Estimates, from a fitted model

Each compound, then its ML-estimated elastic stiffness constant C44 [GPa]
Ta0.84Hf0.16 69
ZnFeS3O8 23.4
CrSi1.98Ge0.02 (P6222, no. 180) 151
Lu3Mg2Cr3Ge 53
Mo3Sb6.7Te0.3 68
Al2Ti2O7 81
Mn0.22Ta0.78 75
KCaF3 20.5
Ho0.99Tb0.01 25.7
Si3C0.15N3.85 115
RuMn 143
RbLuV2H2O8 (P-3m1, no. 164) 22.9
GeB2Mo5 163
Nb0.7191Hf0.0459B2 219
CsKCl2 5.3
Cu0.9Pt0.1 76